Estimated by a model fitted to DFT

Ga on Al's site next to S on O's site in α-Al2O3 [R-3c] was studied in ML-predicted DFT-HSE06, where its association energy (energy released on pairing) for Fermi energy at the conduction band edge equals 0.79 eV.

Within ML-DFT-HSE06, the vacancy–Sb complex (V_Zn–Sb_In) in indium gallium zinc oxide [P2/m, No. 10] (atomically ordered alloy) is found to have an association energy (energy released on pairing) for neutral pair from neutral constituents of 5.06 eV.

Within ML-estimated DFT-HSE06, Ca on Ge's site next to Ti on Ge's site in alpha-quartz GeO2 [P3121] is found to have an association energy (energy released on pairing) for Ca_Ge^{2-} + Ti_Ge^{0} → (Ca_Ge–Ti_Ge)^{2-} of 0.17 eV.

A boron substitutional on zinc adjacent to a carbon interstitial in zinc-blende ZnS was studied in ML-estimated DFT-HSE06, where its association energy (energy released on pairing) for B_Zn^{+} + C_i^{2+} → (B_Zn–C_i)^{3+} equals 0.39 eV.

Cd diffusing interstitially in rhombohedral lithium metatantalate (+2 charge state) was studied in estimated DFT-r2SCAN, where its migration barrier equals 1.61 eV.

Cl on C's site next to Sc on Si's site in 4H-SiC [P63mc] was studied in estimated DFT-HSE06 (remark: shallow levels aren't counted), where its ε(-/2-) − Ev equals 3.11 eV.

Within surrogate DFT-HSE06, the F–Cl complex (F_i–Cl_O) in wurtzite zinc(II) oxide [P6_3mc, No. 186] is found to have an association energy (energy released on pairing) for Cl_O^{+} + F_i^{-} → (Cl_O–F_i)^{0} of 0.76 eV.

Within estimated DFT-HSE06, Re on Hf's site next to interstitial H in monoclinic HfO2 [P21/c] (remark: shallow levels aren't counted) is found to have an ε(3+/2+) − Ev of 2.35 eV.